Surrogate-model predictions

With ML-predicted hybrid DFT (HSE06), we obtain for Zn on La's site next to interstitial N in hexagonal La2O3 (P-3m1) (remark: shallow levels aren't counted) an ε(0/−) − E_v of 2.82 eV.
Calculations on a defect pair of a beryllium-on-silicon substitution and a calcium-on-silicon substitution in 4H-SiC with surrogate hybrid DFT (HSE06) (remark: shallow levels aren't counted) yield an ε(3−/4−) − E_v of 2.87 eV.
Calculations on a defect pair of a silicon-on-oxygen substitution and hydrogen at an interstitial site in ordered Hf0.5Zr0.5O2 (Pc, no. 7) (an ordered alloy) with ML-estimated hybrid DFT (HSE06) (remark: shallow levels aren't counted) yield an ε(3+/+) − E_v of 2.73 eV.
Calculations on a defect pair of a selenium-on-nitrogen substitution and copper at an interstitial site in wurtzite GaN with ML-predicted hybrid DFT (HSE06) (remark: shallow levels aren't counted) yield an ε(2+/0) − E_v of 2.57 eV.
With ML-hybrid DFT (HSE06), we obtain for a defect pair of an oxygen substitutional and a phosphorus substitutional in diamond-cubic Ge (remark: shallow levels aren't counted) an ε(+/0) − E_v of 0.46 eV.
With ML-hybrid DFT (HSE06), we obtain for a defect pair of a carbon-on-nitrogen substitution and nickel at an interstitial site in wurtzite AlN (P6_3mc, no. 186) (remark: shallow levels aren't counted) an ε(2+/+) − E_v of 0.47 eV.
Calculations on a defect pair of a cadmium-on-hafnium substitution and a titanium-on-hafnium substitution in baddeleyite-type HfO2 with surrogate hybrid DFT (HSE06) (remark: shallow levels aren't counted) yield an ε(+/0) − E_v of 0.37 eV.
With ML-estimated hybrid DFT (HSE06), we obtain for In on Zr's site next to interstitial vanadium (V, which isn't a vacancy) in monoclinic ZrO2 (P21/c) (remark: shallow levels aren't counted) an ε(0/−) − E_v of 4.29 eV.
Calculations on Mo on Ga's site next to a vacancy of Ga in β-Ga2O3 (C2/m) with surrogate hybrid DFT (HSE06) (remark: shallow levels aren't counted) yield an ε(2+/+) − E_v of 0.95 eV.
With surrogate hybrid DFT (HSE06), we obtain for a defect pair of a carbon-on-nitrogen substitution and a fluorine-on-nitrogen substitution in h-BN (remark: shallow levels aren't counted) an ε(0/−) − E_v of 4.23 eV.
With surrogate hybrid DFT (HSE06), we obtain for a defect pair of an antimony-on-gallium substitution and a tungsten-on-gallium substitution in zinc-blende GaAs (remark: shallow levels aren't counted) an ε(2+/+) − E_v of 0.77 eV.
With ML-hybrid DFT (HSE06), we obtain for a defect pair of an arsenic-on-indium substitution and a rhenium-on-gallium substitution in ZnGaInO4 (P2/m, no. 10) (an ordered alloy) (remark: shallow levels aren't counted) an ε(3+/2+) − E_v of 1.99 eV.
With surrogate hybrid DFT (HSE06), we obtain for a defect pair of a barium-on-silicon substitution and a barium-on-silicon substitution in zinc-blende Si0.5Ge0.5 (an ordered alloy) (remark: shallow levels aren't counted) an ε(0/−) − E_v of 0.74 eV.
With estimated hybrid DFT (HSE06), we obtain for Mg on C's site next to Ti on C's site in C (Fd-3m) (remark: shallow levels aren't counted) an ε(0/−) − E_v of 3.8 eV.
With ML-estimated hybrid DFT (HSE06), we obtain for a defect pair of a chlorine-on-oxygen substitution and a vacant nitrogen site in sinoite (Si2N2O) (remark: shallow levels aren't counted) an ε(+/0) − E_v of 2.28 eV.
With ML-predicted hybrid DFT (HSE06), we obtain for a defect pair of a chlorine-on-oxygen substitution and a zirconium-on-hafnium substitution in HfSiO4 (I4_1/amd, no. 141) (remark: shallow levels aren't counted) an ε(−/2−) − E_v of 6.41 eV.
Calculations on a defect pair of a phosphorus-on-aluminum substitution and a sulfur-on-arsenic substitution in zinc-blende AlAs with ML-predicted hybrid DFT (HSE06) (remark: shallow levels aren't counted) yield an ε(3+/2+) − E_v of 0.08 eV.
Calculations on interstitial Mn next to interstitial vanadium (V, which isn't a vacancy) in ceria (CeO2) (Fm-3m) with ML-predicted hybrid DFT (HSE06) (remark: shallow levels aren't counted) yield an ε(6+/5+) − E_v of 1.48 eV.
With surrogate hybrid DFT (HSE06), we obtain for a defect pair of an aluminum-on-tungsten substitution and lithium at an interstitial site in 2H-WSe2 (remark: shallow levels aren't counted) an ε(0/−) − E_v of 0.19 eV.
With ML-predicted hybrid DFT (HSE06), we obtain for a defect pair of a fluorine-on-oxygen substitution and beryllium at an interstitial site in argutite (GeO2) (remark: shallow levels aren't counted) an ε(3+/+) − E_v of 3.29 eV.
Calculations on a defect pair of a sulfur-on-oxygen substitution and a vacant oxygen site in MgO (Fm-3m, no. 225) with ML-hybrid DFT (HSE06) (remark: shallow levels aren't counted) yield an ε(+/0) − E_v of 3.9 eV.
With estimated hybrid DFT (HSE06), we obtain for Cl on Se's site next to interstitial Cu in zinc-blende ZnSe (F-43m) (remark: shallow levels aren't counted) an ε(2+/0) − E_v of 1.8 eV.
Calculations on a defect pair of a tellurium-on-oxygen substitution and nitrogen at an interstitial site in zincite (ZnO) with surrogate hybrid DFT (HSE06) (remark: shallow levels aren't counted) yield an ε(3+/2+) − E_v of 0.38 eV.
With surrogate hybrid DFT (HSE06), we obtain for a defect pair of a lutetium substitutional and hydrogen at an interstitial site in Si-I (remark: shallow levels aren't counted) an ε(2+/+) − E_v of 0.04 eV.
Calculations on a defect pair of a molybdenum-on-indium substitution and a silicon-on-indium substitution in bixbyite In2O3 (Ia-3, no. 206) with ML-predicted hybrid DFT (HSE06) (remark: shallow levels aren't counted) yield an ε(4+/3+) − E_v of 1.52 eV.
With estimated hybrid DFT (HSE06), we obtain for a defect pair of a calcium-on-titanium substitution and a scandium-on-titanium substitution in anatase TiO2 (remark: shallow levels aren't counted) an ε(−/3−) − E_v of 1.43 eV.
Calculations on a defect pair of a beryllium-on-tin substitution and a silicon-on-tin substitution in tetragonal rutile SnO2 with ML-hybrid DFT (HSE06) (remark: shallow levels aren't counted) yield an ε(2+/+) − E_v of 0.33 eV.
With estimated hybrid DFT (HSE06), we obtain for a defect pair of a beryllium-on-silicon substitution and a lanthanum-on-silicon substitution in ZrSiO4 (I4_1/amd, no. 141) (remark: shallow levels aren't counted) an ε(−/2−) − E_v of 2.32 eV.
Calculations on Ge on Ga's site next to Na on Ga's site in zinc-blende GaP (F-43m) with surrogate hybrid DFT (HSE06) (remark: shallow levels aren't counted) yield an ε(0/−) − E_v of 0.3 eV.
With ML-estimated hybrid DFT (HSE06), we obtain for a defect pair of a boron-on-molybdenum substitution and a tungsten-on-molybdenum substitution in molybdenite (MoS2) (P6_3/mmc, no. 194) (remark: shallow levels aren't counted) an ε(0/−) − E_v of 0.24 eV.